Machine-learning estimates, not calculations

{"compound": "α-V3S(101) with an orthorhombic FeAl6(001) overlayer", "method": "ML-predicted r2SCAN+rVV10", "work of separation [J m⁻²]": 3.14}
{"compound": "body-centered tetragonal In(001) with a cubic Nb3Pt(100) overlayer", "method": "ML-predicted r2SCAN+rVV10", "work of separation [J m⁻²]": 2.83}
{"compound": "P4/mmm CoPt(101) on I4/mmm CaO2(001)", "method": "ML-predicted r2SCAN+rVV10", "remark": "this method failed a lab check: work of separation", "work of separation [J m⁻²]": 3.29}
{"compound": "Pnma IrGe(001) on Fm-3m CaSe(100)", "method": "ML-predicted r2SCAN+rVV10", "remark": "this method failed a lab check: work of separation", "work of separation [J m⁻²]": 0.77}
{"compound": "tetragonal WSi2(001) with a tetragonal MnIr(110) overlayer", "method": "ML-predicted r2SCAN+rVV10", "work of separation [J m⁻²]": 4.32}
{"compound": "P4/mcc NbTe4(110) on P-6m2 MoP(10-10)", "method": "ML-predicted r2SCAN+rVV10", "work of separation [J m⁻²]": 0.57}
{"compound": "cubic FeCo(110) with a L21 Co2FeAl(100) overlayer", "method": "ML-predicted r2SCAN+rVV10", "work of separation [J m⁻²]": 4.4}
{"compound": "tetragonal VNi3(101) with a hexagonal Pd2Si(0001) overlayer", "method": "ML-predicted r2SCAN+rVV10", "work of separation [J m⁻²]": 4.25}
{"compound": "rock-salt KI(110) with a cubic NbO(110) overlayer", "method": "ML-predicted r2SCAN+rVV10", "remark": "this method failed a lab check: work of separation", "work of separation [J m⁻²]": 0.49}
{"compound": "P63/mmc Ti(10-10) on I4/mcm CuAl2(101)", "method": "ML-predicted r2SCAN+rVV10", "work of separation [J m⁻²]": 3.75}
{"compound": "Pnma IrGe(001) on Pm-3m TaIr3(100)", "method": "ML-predicted r2SCAN+rVV10", "work of separation [J m⁻²]": 4.44}
{"compound": "cubic RuSi(100) with an orthorhombic VB(010) overlayer", "method": "ML-predicted r2SCAN+rVV10", "remark": "this method failed a lab check: work of separation", "work of separation [J m⁻²]": 4.78}
{"compound": "Fd-3m HfW2(110) on Fm-3m ScB12(100)", "method": "ML-predicted r2SCAN+rVV10", "work of separation [J m⁻²]": 5.71}
{"compound": "hexagonal Mg(10-10) with an orthorhombic Cu3Ge(100) overlayer", "method": "ML-predicted r2SCAN+rVV10", "work of separation [J m⁻²]": 1.86}
{"compound": "W(110) on MoO2(010)", "method": "ML-predicted r2SCAN+rVV10", "remark": "this method has passed no lab check, and failed one on pairs that react", "work of separation [J m⁻²]": 3.26}
{"compound": "hexagonal BN(0001) with an orthorhombic SrZnO2(001) overlayer", "method": "ML-predicted r2SCAN+rVV10", "work of separation [J m⁻²]": 0.58}
{"compound": "Fm-3m ScAs(100) on Pm-3n Mo3Si(100)", "method": "ML-predicted r2SCAN+rVV10", "work of separation [J m⁻²]": 2.08}
{"compound": "cubic Mo3Ge(100) with a tetragonal Ti5Si4(001) overlayer", "method": "ML-predicted r2SCAN+rVV10", "work of separation [J m⁻²]": 4.76}
{"compound": "hexagonal Ti2InN(10-10) with an orthorhombic PtSi(100) overlayer", "method": "ML-predicted r2SCAN+rVV10", "work of separation [J m⁻²]": 2.07}
{"compound": "tetragonal Ga2Te5(101) with a rhombohedral Bi(0001) overlayer", "method": "ML-predicted r2SCAN+rVV10", "remark": "this method failed a lab check: work of separation", "work of separation [J m⁻²]": 0.32}
{"compound": "Cmcm ScSi(010) on Fd-3m ZrW2(110)", "method": "ML-predicted r2SCAN+rVV10", "work of separation [J m⁻²]": 3.53}
{"compound": "orthorhombic perovskite NaMgF3(101) with a cubic LaCd(100) overlayer", "method": "ML-predicted r2SCAN+rVV10", "remark": "this method failed a lab check: work of separation", "work of separation [J m⁻²]": 1.06}
{"compound": "fcc Pt(100) with a marcasite-type CuSe2(010) overlayer", "method": "ML-predicted r2SCAN+rVV10", "work of separation [J m⁻²]": 2.16}
{"compound": "monoclinic LuNbO4(110) with a hexagonal Zn(10-10) overlayer", "method": "ML-predicted r2SCAN+rVV10", "remark": "this method failed a lab check: work of separation", "work of separation [J m⁻²]": 0.78}
{"compound": "Cm InGa3N4(010) [wurtzite (11-20)] on P63mc InN(10-10)", "method": "ML-predicted r2SCAN+rVV10", "work of separation [J m⁻²]": 1.9}
{"compound": "trigonal PtSe2(0001) with a delafossite PtCoO2(01-12) overlayer", "method": "ML-predicted r2SCAN+rVV10", "work of separation [J m⁻²]": 1.06}
{"compound": "hexagonal Ru2B3(10-12) with a cubic CoAl(100) overlayer", "method": "ML-predicted r2SCAN+rVV10", "work of separation [J m⁻²]": 5.53}
{"compound": "hexagonal Pr(0001) with a tetragonal PdHg(110) overlayer", "method": "ML-predicted r2SCAN+rVV10", "work of separation [J m⁻²]": 2.44}
{"compound": "AuCu3-type TmIn3(100) with a trigonal Ni2In3(01-11) overlayer", "method": "ML-predicted r2SCAN+rVV10", "work of separation [J m⁻²]": 1.83}
{"compound": "β-Ba2TiO4(10-1) with a marcasite-type NiSb2(010) overlayer", "method": "ML-predicted r2SCAN+rVV10", "remark": "this method failed a lab check: work of separation", "work of separation [J m⁻²]": 0.77}
{"compound": "anti-Ruddlesden–Popper Ca4Bi2O(001) with a hexagonal Tm(10-10) overlayer", "method": "ML-predicted r2SCAN+rVV10", "remark": "this method failed a lab check: work of separation", "work of separation [J m⁻²]": 1.04}
{"compound": "Pm-3m Ba3SnO(110) on Pm-3m HoMg(100)", "method": "ML-predicted r2SCAN+rVV10", "work of separation [J m⁻²]": 1}